compound; space group; method; estimated bandgap [eV]
BaSc₁₄Ga₄Ni₄Au₄; C2, monoclinic; ML-HSE06; 0.00
Sr₂Ni₈BiSb₁₅As; P4̄m2, tetragonal; ML-HSE06; 0.00
MgHg₄Te₅; P3m1, trigonal; ML-HSE06+D3; 0.35
germanium monosulfide; P6₃mc, hexagonal; ML-G0W0 with spin-orbit coupling; 1.52
Zn5In2Te8; I-4m2; ML-DD-RSH-CAM with spin-orbit coupling; 1.69
Ca₄Ti₂PdO₁₀; Cmce, orthorhombic; ML-HSE06; 2.83
ScPd8Te2; Immm; ML-HSE06; 0.00
CsTlZnGeO4; P21/m; ML-HSE06; 4.28
Li₂Sc₂Cu₂PbO₈; P2₁/m, monoclinic; ML-HSE06; 2.76
Ba₃SrAl₆Te₁₃; C2/c, monoclinic; ML-GW (G0W0@r²SCAN); 3.10
RbNbBr₆; C2/c, monoclinic; ML-HSE06; 2.29
Al2Ga9Ag3O18; P3m1; ML-HSE06; 2.56